Calculated results with some random noise added

Formula	Symmetry	Case	Theory	Remark	Result
tetragonal SrTiO3	I4/mcm, No. 140	Na_Sr–Al_Ti	approximate hybrid DFT (HSE06)	sensitive to the host's soft mode; the perfect host can distort, which the reference lacks	binding energy (positive if they attract) (Fermi level at mid-gap) 0.47 eV
monoclinic HfO2	-	Lu_Hf–Ba_Hf	approximate hybrid DFT (HSE06)	the host may rearrange around Ba_Hf–Lu_Hf(0); the host may rearrange around Ba_Hf(0)	binding energy (positive if they attract) (between neutral defects) 0.5 eV
ZnTe	-	v_Te–P_Te	approximate hybrid DFT (HSE06)	P_Te–v_Te can rearrange into a lower defect; v_Te can rearrange into a lower defect	binding energy (positive if they attract) (between neutral defects) 1.1 eV
anatase (TiO2)	-	N_O–F_O	approximate hybrid DFT (HSE06)	F_O–N_O(+6) has rearranged away from the named sites; F_O–N_O(+6) may not be converged	binding energy (positive if they attract) (F_O(+1) + N_O(+5) → F_O–N_O(+6)) -0.13 eV
cubic Sc2O3	Ia-3	vacancy of O next to a vacancy of O	approximate hybrid DFT (HSE06)	-	binding energy (positive if they attract) (v_O(0) + v_O(0) → v_O–v_O(0)) 0.39 eV
wurtzite AlN	P63mc	Hf on Al's site next to Mg on Al's site	approximate hybrid DFT (HSE06)	-	binding energy (positive if they attract) (Fermi level at mid-gap) 0.66 eV
α-Al2O3	R-3c, No. 167	v_O–v_Al	approximate hybrid DFT (HSE06)	v_Al can rearrange into a lower defect	binding energy (positive if they attract) (v_Al(-1) + v_O(+2) → v_Al–v_O(+1)) 3.1 eV
quartz (SiO2)	P3221, No. 154	S_O–Hf_Si	approximate hybrid DFT (HSE06)	Hf_Si–S_O(+3) may not be converged; S_O(+2) may not be converged; the host may rearrange around S_O(+2)	binding energy (positive if they attract) (Hf_Si(0) + S_O(+2) + h⁺ → Hf_Si–S_O(+3)) 2.62 eV
cubic diamond (C)	-	Sn_C–Si_C	approximate hybrid DFT (HSE06)	Si_C–Sn_C(-2) may not be converged	binding energy (positive if they attract) (Fermi level at the conduction band's bottom) -1.96 eV
baddeleyite (ZrO2)	-	Mg_Zr–Ga_Zr	approximate hybrid DFT (HSE06)	the host may rearrange around Ga_Zr–Mg_Zr(-1)	binding energy (positive if they attract) (Ga_Zr(-1) + Mg_Zr(0) → Ga_Zr–Mg_Zr(-1)) 0.58 eV
4H-SiC	P63mc	interstitial C next to interstitial O	approximate hybrid DFT (HSE06)	-	binding energy (positive if they attract) (Fermi level at mid-gap) 2.64 eV
monoclinic HfZrO4	Pc, No. 7	W_Hf–La_Zr, ordered alloy	approximate hybrid DFT (HSE06)	-	binding energy (positive if they attract) (La_Zr(-1) + W_Hf(-1) → La_Zr–W_Hf(-2)) -0.19 eV
CuAu-I ordered InGaAs2	P-4m2, No. 115	H_i–H_i, ordered alloy	approximate hybrid DFT (HSE06)	-	binding energy (positive if they attract) (between neutral defects) 1.02 eV
rhombohedral LaAlO3	-	H_i–Sr_La	approximate hybrid DFT (HSE06)	-	binding energy (positive if they attract) (Sr_La(-1) + H_i(+1) → Sr_La–H_i(0)) 0.27 eV
Ge	-	Li_i–Sn_Ge	approximate hybrid DFT (HSE06)	-	binding energy (positive if they attract) (between neutral defects) -0.13 eV
β-Si3N4	-	O_i–P_Si	approximate hybrid DFT (HSE06)	-	binding energy (positive if they attract) (between neutral defects) 3.45 eV